These calculated values have been blurred a little, so none is exact.

At the approximate r2SCAN level, the activation energy of diffusion for diffusion of Ir-site Al via Ir vacancies in fcc Ir is 4.49 eV.
Approximate r2SCAN | diffusion of Au-site Mn via Au vacancies in fcc Au | activation energy of diffusion | about 1.0 eV
Entry for diffusion of Ir-site Ru via Ir vacancies in fcc Ir: approximate r2SCAN activation energy of diffusion = 4.2 eV.
For diffusion of Au-site Ga via Au vacancies in fcc Au, the approximate r2SCAN activation energy of diffusion is about 0.8 eV.
With approximate r2SCAN, the activation energy of diffusion for diffusion of Rh-site Mg via Rh vacancies in fcc Rh is about 3.81 eV.
The approximate r2SCAN result for the activation energy of diffusion of Ga migration by the vacancy mechanism in Ag (Fm-3m, fcc, on Ag's site, paired with a vacancy of Ag) is about 1.16 eV.
The entry for diffusion of Cu-site Al via Cu vacancies in fcc Cu records the approximate r2SCAN activation energy of diffusion as about 1.24 eV.
For diffusion of Ti-site Al via Ti vacancies in hcp Ti, the activation energy of diffusion at the approximate r2SCAN level of theory is about 3.55 eV.
Approximate r2SCAN | diffusion of Co-site Si via Co vacancies in hcp Co | activation energy of diffusion | 2.55 eV
